Predictions of a model fitted to DFT (not calculations):

We ran ML-r²SCAN on the ZrZn2/Ga2AsP(110) contact and found that its interfacial energy is 0.24 J/m2.
When CaGe on O-terminated diamond(110) is calculated with ML-r²SCAN, the interfacial energy is -2.13 J/m2.
When HfB2 on F-terminated diamond(110) is calculated with ML-r²SCAN, the interfacial energy is -2.81 J/m2.
When the Zr2Ni/Ge(110) contact is calculated with ML-r²SCAN, the interfacial energy is -0.59 J/m2.
When the NbN/BP(001) contact is calculated with ML-r²SCAN, the interfacial energy is 0.44 J/m2.
We ran ML-r²SCAN on the ZrCr2/SiGe(001) contact and found that its interfacial energy is -0.19 J/m2.
We ran ML-r²SCAN on the IrSn/3C-SiC(001) contact and found that its interfacial energy is 1.20 J/m2.
We ran ML-r²SCAN on the PtSi/GaSb(110) contact and found that its interfacial energy is 0.47 J/m2.
When the La3In/ZnO(0001) contact is calculated with ML-r²SCAN, the interfacial energy is -6.21 J/m2.
We ran ML-r²SCAN on the Er3Si5/H-terminated diamond(001) contact and found that its interfacial energy is 1.50 J/m2.
When the LaSi/AlAs(001) contact is calculated with ML-r²SCAN, the interfacial energy is -0.39 J/m2.
We ran ML-r²SCAN on the NbN/Si(111) contact and found that its interfacial energy is 0.42 J/m2.
When YGa2 on F-terminated diamond(110) is calculated with ML-r²SCAN, the interfacial energy is -4.17 J/m2.
When the La5Si3/Cd2SeTe(110) contact is calculated with ML-r²SCAN, the interfacial energy is -1.71 J/m2.
When the Y2C/GaAs(110) contact is calculated with ML-r²SCAN, the interfacial energy is -1.59 J/m2.
When the ScAl3/AlGaN2(10-10) contact is calculated with ML-r²SCAN, the interfacial energy is 0.51 J/m2.
When the YSn3/4H-SiC(0001) contact is calculated with ML-r²SCAN, the interfacial energy is 1.19 J/m2.
When ErSi on F-terminated diamond(111) is calculated with ML-r²SCAN, the interfacial energy is -5.15 J/m2.
When the ScRu/GaAs(001) contact is calculated with ML-r²SCAN, the interfacial energy is -0.37 J/m2.
When the TiFe2Ga/SiGe(001) contact is calculated with ML-r²SCAN, the interfacial energy is 0.80 J/m2.
We ran ML-r²SCAN on Ti3SiC2 on Si(001) and found that its interfacial energy is 0.81 J/m2.
When the VN/AlGaAs2(001) contact is calculated with ML-r²SCAN, the interfacial energy is 0.76 J/m2.
We ran ML-r²SCAN on Au3Cu on AlP(110) and found that its interfacial energy is 0.72 J/m2.
We ran ML-r²SCAN on the TiNi2Ga/CdTe(110) contact and found that its interfacial energy is 0.77 J/m2.